Crystal, Space group, System, Theory, Remark, Result
Ba3Hf2O7, I4/mmm, -, "ML-r²SCAN, quasi-harmonic to first order", -, mean linear thermal expansion at 300 K by r2SCAN 8.3 10⁻⁶/K
Ca(111) deposited on VC(110), -, -, ML-r²SCAN+rVV10, this method failed a lab check, work of separation 3.06 J/m²
amorphous B70N17H10O3 at 2.526 g/cm³, -, -, ML-r²SCAN+rVV10, a learned potential made the glass, Young's modulus 364 GPa
RhSi on a β-Ga2O3(100) substrate, -, -, ML-r2SCAN, -, interface energy 1.16 J/m²
In0.5Ga0.5As/GaP0.375Sb0.625 on Hg0.625Zn0.375Te(001), -, -, ML-HSE06 + spin-orbit coupling, this method failed a lab check, hole barrier from the first layer into the second -0.25 eV
Ca(SeCN)2, C2/c, point defect V_N, ML-DD-RSH-CAM, further charges may be stable, transition level above valence band (+1/0) 2.31 eV
NaTaO3/LaSc0.25Lu0.75O3 on NdScO3(001), -, -, an ML model of a dielectric-dependent hybrid + spin-orbit coupling, this method failed a lab check, electron barrier from the first layer into the second 2.84 eV
a-Al2O3 with a TiMo metal gate, -, -, ML-r2SCAN, a learned potential made the glass; this method failed a lab check, effective work function 3.80 eV
R-3 CaPdF6(01-12) with a P63/mmc Os(0001) overlayer, -, -, ML-r²SCAN+rVV10, this method failed a lab check, work of separation 2.19 J/m²
RaSr3Sm4Cd4P4Se8, Pnma, -, ML-r²SCAN+rVV10, -, mean electron effective mass 0.47 m_e
"a-Y2O3–MgO (33.3 mol% Y2O3, 66.7 mol% MgO)", -, -, ML-r2SCAN, a learned potential made the glass, static dielectric constant 15.2
Sr3AuTe, Pnma, -, ML-G0W0 with spin-orbit coupling, -, estimated band gap 0.61 eV